Estimated by a model fitted to DFT

[surrogate r2SCAN+rVV10] Im-3m Nb(110) on Pm-3m VTc(110): work of separation = 5 J/m²
[surrogate r2SCAN+rVV10] Fe(110)/ZrTe₅(010) interface: work of separation = 1.37 J/m²
[surrogate r2SCAN+rVV10] Mo₅Si₃(110)/Zr(0001) interface: work of separation = 4.1 J/m²
[surrogate r2SCAN+rVV10] Mg(0001)/W₂B(101) interface: work of separation = 2.83 J/m²
[surrogate r2SCAN+rVV10] NaBr(100)/Ca₂Si(100) interface: work of separation = 0.39 J/m²
[surrogate r2SCAN+rVV10] HfMo₂(100)/ScB₂(11-20) interface: work of separation = 5.1 J/m²
[surrogate r2SCAN+rVV10] TiAl(001)/NiFe₂O₄(100) [spinel (110)] interface (remark: this method failed a lab check: work of separation): work of separation = 3.88 J/m²
[surrogate r2SCAN+rVV10] Co₂MnSi(211)/CuCl(100) interface (remark: this method failed a lab check: work of separation): work of separation = 1.69 J/m²
[surrogate r2SCAN+rVV10] MoSi₂(001)/RbHoS₂(11-20) interface (remark: this method failed a lab check: work of separation): work of separation = 1.02 J/m²
[surrogate r2SCAN+rVV10] TbMg(111)/SiC(111)B (F-43m) interface (remark: this method failed a lab check: work of separation): work of separation = 3.72 J/m²
[surrogate r2SCAN+rVV10] PtSn(10-10)/ZrNi₃(10-10) interface: work of separation = 3.54 J/m²
[surrogate r2SCAN+rVV10] LaBi(100)/YMg(111) interface: work of separation = 1.32 J/m²
[surrogate r2SCAN+rVV10] MoP(10-11)/PdCoO₂(01-12) interface: work of separation = 2.53 J/m²
[surrogate r2SCAN+rVV10] Ti₂AlN(10-10)/TiW(100) [bcc (100)] interface: work of separation = 2.35 J/m²
[surrogate r2SCAN+rVV10] Sr₂Nb₅O₉(001)/Ta₄N₅(001) interface: work of separation = 3.27 J/m²
[surrogate r2SCAN+rVV10] Im-3m Mo(110) on P63/mmc MnBi(10-10): work of separation = 2.57 J/m²